Estimates for ideal, clean interfaces

When Pbam Ti9Se2(010)/I4/mmm SrO2(001) is calculated with ML-r²SCAN+rVV10 (remark: this method failed a lab check: work of separation), the work of separation is 4.83 J/m².

We ran ML-r²SCAN+rVV10 on Cmcm HfSi2(021)/Cmc2_1 WP2(010) and found that its work of separation is 1.71 J/m².

We ran ML-r²SCAN+rVV10 on Pm-3m BaNbO3(110)/Fm-3m LaS(100) and found that its work of separation is 1.11 J/m².

When Im-3m Ta(110) on P63/mmc Mg(0001) is calculated with ML-r²SCAN+rVV10, the work of separation is 2.78 J/m².

We ran ML-r²SCAN+rVV10 on Fm-3m SrO(100)/P-1 Mg2V2O7(001) and found that its work of separation is 0.85 J/m².

We ran ML-r²SCAN+rVV10 on P-4m2 InGaAs2(001) [zincblende (100)]/C2/m Al2O3(100) and found that its work of separation is 0.48 J/m².

When Pm-3m Ti3AlC(100) on Pm-3n Mo3Si(100) is calculated with ML-r²SCAN+rVV10, the work of separation is 3.86 J/m².

We ran ML-r²SCAN+rVV10 on P-42_1c Pd4Se(110)/Fddd TiSi2(111) and found that its work of separation is 3.77 J/m².

When I4_1/amd Sn(110)/R3m Sb2TeSe2(0001) is calculated with ML-r²SCAN+rVV10 (remark: this method failed a lab check: work of separation), the work of separation is 0.36 J/m².

We ran ML-r²SCAN+rVV10 on the Fe(110)–Zr-terminated SrZrO3(010) interface (remark: this method failed a lab check: a work of adhesion's change between two substrates) and found that its work of separation is 1.71 J/m².

We ran ML-r²SCAN+rVV10 on Pnma NiSi(011)/P-31m Li2ZrF6(10-11) (remark: this method failed a lab check: work of separation) and found that its work of separation is 0.34 J/m².

When I4/m Nb5Te4(110)/P-3m1 ZrS2(0001) is calculated with ML-r²SCAN+rVV10 (remark: this method failed a lab check: work of separation), the work of separation is 0.38 J/m².

We ran ML-r²SCAN+rVV10 on R-3m PtCoO2(01-12)/Pmmn CuTe(001) and found that its work of separation is 0.62 J/m².

We ran ML-r²SCAN+rVV10 on Im-3m Li(100)/Fm-3m Th(111) and found that its work of separation is 1.24 J/m².

When Pnma NiSi(001)/R-3m NaInSe2(11-20) is calculated with ML-r²SCAN+rVV10 (remark: this method failed a lab check: work of separation), the work of separation is 1.17 J/m².

We ran ML-r²SCAN+rVV10 on P6_3/mmc Zn(10-10)/I4/mcm CuAl2(110) and found that its work of separation is 1.7 J/m².